Surrogate-model predictions

hexagonal Hf5Si3(10-10)/cubic CaF2(110) junction by estimated r2SCAN+rVV10 (remark: this method failed a lab check: work of separation) => separation work 1.31 J m-2
hexagonal Ti3SiC2(10-12)/tetragonal TiAl(001) junction by estimated r2SCAN+rVV10 => separation work 4.19 J m-2
rhombohedral HgIn(01-12)/hexagonal LaCu2(10-10) junction by estimated r2SCAN+rVV10 => separation work 2.05 J m-2
cubic BaMoO3(100)/cubic ErAs(100) junction by estimated r2SCAN+rVV10 => separation work 2.5 J m-2
cubic Cu(111)/cubic Ni3Ge(110) junction by estimated r2SCAN+rVV10 => separation work 3.7 J m-2
Cmcm ZrSi2(021) on Cmce Ga(111) by estimated r2SCAN+rVV10 => separation work 1.78 J m-2
cubic ErMg(111)/hexagonal Ti(10-11) junction by estimated r2SCAN+rVV10 => separation work 2.84 J m-2
cubic Co2MnAl(100)/hexagonal Ru(10-10) junction by estimated r2SCAN+rVV10 => separation work 5.22 J m-2